Machine-learning estimates, not calculations

[ML-predicted HSE06] ceria (CeO2) (Fm-3m), In occupying one Ce site and the In_Ce substitutional defect on neighbouring sites: binding energy for all-neutral constituents = 1 eV
[ML-predicted HSE06] rutile (TiO2), Te substituting for O as a nearest neighbour of the As-on-Ti substitution: fixed-charge binding energy for As_Ti(+1) + Te_O(+6) + h⁺ → As_Ti–Te_O(+8) = -0.01 eV
[surrogate HSE06] wurtzite ZnO (P63mc), Fe on Zn's site next to S on O's site: neutral-state association energy = 0.12 eV
[ML-estimated HSE06] hexagonal La2O3 (P-3m1), substitutional In on the La site adjacent to the Ti_La substitutional defect: binding energy (positive if they attract) (In_La(0) + Ti_La(+1) → In_La–Ti_La(+1)) = 0.29 eV
[ML-predicted HSE06] tetragonal rutile SnO2, B replacing a Sn atom next to a Mg atom occupying a Sn site: binding energy associated with B_Sn(-1) + Mg_Sn(0) → B_Sn–Mg_Sn(-1) = 1.18 eV
[ML-predicted HSE06] wurtzite AlN, In_Al substitutional defect with substitutional Ca on the Al site as its nearest neighbour: binding energy of the neutral pair = -0.05 eV
[ML-estimated HSE06] zinc-blende GaSb (F-43m), extra, interstitial manganese atom beside beryllium substituting for gallium: neutral complex dissociation energy = 0.94 eV
[ML-predicted HSE06] rhombohedral LaAlO3, first-neighbour pair formed by Be on the La sublattice and P occupying one La site: binding energy when E_F lies at the valence band's top = 0.55 eV